Surrogate-model predictions

At the estimated HSE06 level, Re on Hf's site next to Si on Hf's site in baddeleyite-type HfO2 shows a binding energy, neutral complex from neutral partners of 0.13 eV.
According to ML-predicted HSE06, a complex of the V_Zr defect and C substituting for O at nearest-neighbour separation in monoclinic ZrO2 has a reaction energy gain for C_O(-2) + v_Zr(-4) → C_O–v_Zr(-6) of -1.48 eV.
According to ML-HSE06, one Lu atom in place of a host Si atom next to P on the N sublattice in β-Si3N4 has a complex binding energy, Lu_Si(-1) + P_N(-2) → Lu_Si–P_N(-3) of -0.74 eV.
At the ML-estimated HSE06 level, iron replacing a zirconium atom beside a boron atom occupying a zirconium site in HfZrO4 (Pc) (an ordered alloy) shows a binding energy in the neutral charge state of 0.57 eV.
At the surrogate HSE06 level, the 1NN complex of W occupying one Ga site with C substituting for O in β-Ga2O3 shows a stabilization energy of the pair in C_O(0) + W_Ga(+2) → C_O–W_Ga(+2) of 0.77 eV.
According to ML-predicted HSE06, a P_O substitution next to a Sc_Ge substitution in alpha-quartz GeO2 (P3121) has a Fermi-level-dependent binding energy at the host's own trapped hole's level of 4.63 eV.
According to surrogate HSE06, Au on Si's site next to interstitial Co in diamond cubic Si (Fd-3m) has a binding energy in the neutral charge state of 1.45 eV.